Surrogate-model predictions for possibly hypothetical materials (not simulated directly):

compound, method, remark, electron barrier from the first layer into the second [eV]
"BiGaO3/SrHf0.25Ti0.75O3, coherently strained to (001)-oriented BaHf0.25Ti0.75O3", an ML model of a dielectric-dependent hybrid+SOC, this method failed a lab check, -0.1
"LaYO3/La0.5Bi0.5InO3, coherently strained to (001)-oriented BaHf0.75Sn0.25O3", an ML model of a dielectric-dependent hybrid+SOC, this method failed a lab check, -2.1
"LaAlO3/Ba0.5Sr0.5Sn0.5Ti0.5O3, coherently strained to (001)-oriented SrTiO3", an ML model of a dielectric-dependent hybrid+SOC, this method failed a lab check, -0.4
"CaSnO3/LaAl0.5Y0.5O3, coherently strained to (001)-oriented LaAl0.5Y0.5O3", an ML model of a dielectric-dependent hybrid+SOC, this method failed a lab check, 2.7